formula, symmetry, functional, ε2 at 0.75 eV excluding the intraband (Drude) term
CaO4In3, P4/mmm, ML-r2SCAN meta-GGA, 1.61
orthorhombic AuAs2, "Cmcm, orthorhombic", ML-r2SCAN meta-GGA, 28.4
monoclinic Ca5Ga5Pt, "Pm, monoclinic", ML-r2SCAN meta-GGA, 35.0
orthorhombic SrLaZnSi3, "Fmmm, orthorhombic", ML-r2SCAN meta-GGA, 31.8
orthorhombic Pd6O5, "Immm, orthorhombic", ML-r2SCAN meta-GGA, 14.0
tetragonal Mg8PdSn2, "P4mm, tetragonal", ML-r2SCAN meta-GGA, 39.3
tetragonal GdMgGe4, "I4_1/amd, tetragonal", ML-r2SCAN meta-GGA, 45.4
hexagonal Hf3Nb3Ge2Si, "P-62m, hexagonal", ML-r2SCAN meta-GGA, 30.5
cubic BaKRhSn, "F-43m, cubic", ML-r2SCAN meta-GGA, 20.1
hexagonal YZnAu, "P-6m2, hexagonal", ML-r2SCAN meta-GGA, 43.4
cubic SrNiSb, "F-43m, cubic", ML-r2SCAN meta-GGA, 5.5
hexagonal ThYPd6, "P-6m2, hexagonal", ML-r2SCAN meta-GGA, 10.3